V$_3$Ga$_4$IrSe$_4$ (R3m, rhombohedral) | ML-DFT-HSE06 | estimated electronic band gap 0.40 eV
junction between PbHf$_{0.25}$Ti$_{0.75}$O$_3$ and BaTiO$_3$, coherently strained to (001)-oriented PbHfO$_3$ | an ML model of a dielectric-dependent hybrid + SOC (remark: this method failed a lab check) | conduction band offset ΔE$_c$ (positive if lower in PbHf$_{0.25}$Ti$_{0.75}$O$_3$) -0.08 eV
CoZn$_2$Si (P2$_1$, monoclinic), (10$\bar{1}$)-oriented surface | ML-DFT-r2SCAN | specific surface energy 1.29 J/m²
UPdAs$_2$ (P2$_1$/m, monoclinic) | ML-DFT-r2SCAN | Drude plasma energy ħΩ_p 2.18 eV
Li3AgCdAlAs3 (C2221), (001) surface | ML-DFT-r2SCAN | ionisation energy 4.11 eV
Pt3Te4 on Si(001) | ML-r2SCAN with HSE06 band edges (remark: this method failed a lab check) | Φ$_{Bn}$ 0.67 eV
Ca$_3$WN$_4$ (Pnma, orthorhombic) | ML-DFT-HSE06 | estimated electronic band gap 3.61 eV
rhombohedral Bi$_2$Se$_3$(0001) on top of orthorhombic InS(101) | ML-r2SCAN+rVV10 with HSE06 band edges | valence band offset ΔE$_v$ (positive if lower in InS) -0.37 eV
amorphous Co75B9Nb8Ta8 | ML-DFT-r2SCAN (remark: a learned potential made the glass; the modulus is about 15% above a fully relaxed glass's) | modulus of elasticity in tension 167 GPa
La$_2$HfBeCd$_2$O$_8$ (Cc, monoclinic) | ML-DFT-HSE06 | estimated electronic band gap 3.93 eV
HfRhAl (Imma), (011) surface | ML-RPBE | E$_{ads}$(O) from RPBE -2.35 eV
ScZr$_2$AlC (P4/mmm, tetragonal) | ML-DFT-r2SCAN | Drude plasma energy ħΩ_p 3.79 eV
Ag$_3$Hf/a-SiO$_2$ interface | ML-DFT-r2SCAN (remark: a learned potential made the glass; this method failed a lab check) | effective work function (EWF) 3.89 eV
a-Ge$_{0.22}$Si$_{0.05}$As$_{0.73}$ | ML-DFT-r2SCAN (remark: a learned potential made the glass) | static relative permittivity 16.2
BaSc2C (R3m) | ML-DFT-r2SCAN | formation energy per atom -0.28 eV atom⁻¹
a-La$_{0.25}$As$_{0.55}$Se$_{0.2}$ | ML-r2SCAN+rVV10 (remark: a learned potential made the glass) | volumetric mass density 5.57 g cm⁻³
interface between Os(0001) and NaTaO$_3$(001) (orthorhombic perovskite structure) | ML-r2SCAN+rVV10 with HSE06 band edges | Φ$_{Bn}$ 0.59 eV
crystalline Zr3TiN4 on amorphous ZrO2 with 7 O/nm² between them | ML-DFT-r2SCAN (remark: a learned potential made the glass; this method failed a lab check) | effective work function (EWF) 4.39 eV
a-As$_{0.65}$Sb$_{0.25}$S$_{0.1}$ | ML-DFT-HSE06 (remark: a learned potential made the glass) | estimated band gap excluding tail states 1.46 eV
RbCeS$_2$ (R$\bar{3}$m, rhombohedral) | ML-DFT-HSE06 | estimated electronic band gap 3.00 eV
Cd$_2$GeP$_4$ (Pnma, orthorhombic), S replacing P | ML-r2SCAN with HSE06 band edges (remark: further charges may be stable) | (+1/0) charge transition level above the VBM 1.21 eV
a-Ge$_{0.03}$Sb$_{0.09}$Te$_{0.04}$Se$_{0.84}$ | ML-r2SCAN+rVV10 (remark: a learned potential made the glass) | modulus of elasticity in tension 13.7 GPa
Ga$_4$GeSiAs$_4$ (Imm2, orthorhombic) | ML-r2SCAN+rVV10 | G 50 GPa
Ba$_2$Ta$_2$O$_7$ (P2$_1$, monoclinic) | ML-DFT-r2SCAN | hole effective mass 4.7 mₑ
1L-MoSe$_2$/Zr(10$\bar{1}$0) interface | ML-r2SCAN+rVV10 | unrelaxed W$_{sep}$ 2.26 J/m²
YGe on AlGaAs2(001) | ML-DFT-r2SCAN | interface energy per unit area -0.42 J/m²
Zr$_2$Ag$_2$Al (P4mm, tetragonal), (110)-oriented surface | ML-RPBE | E$_{ads}$(O) from RPBE -2.38 eV
Al2SnTe (P-4m2), (112) surface, from the bulk band edges | ML-DFT-HSE06 | ionisation energy 4.96 eV
molybdenum monosulfide (MoS) (Fm$\bar{3}$m, cubic), migration of the Mo vacancy, ion charge: 2, path: the easiest | ML-r2SCAN on a learned potential's paths | migration energy 1.50 eV
P6222 TaGe2(10-10) on F-43m BAs(110), fit 3 | ML-r2SCAN+rVV10 with HSE06 band edges (remark: this method failed a lab check) | Φ$_{Bn}$ 1.41 eV
InCd$_2$AlSe$_4$ (I$\bar{4}$, tetragonal) | ML-DFT-r2SCAN | estimated electronic band gap 1.15 eV
Zr$_2$Ga on Ga$_2$AsP(001) | ML-DFT-r2SCAN | interface energy per unit area -0.26 J/m²